Surrogate-model predictions

With ML-predicted r2SCAN+rVV10, we obtain for the Ga(010)/VSi2(0001) (C40 type) interface (remark: this method has passed no lab check, and failed one on pairs that react) a reversible work per unit area to separate the interface into two free surfaces of 2.27 J/m2.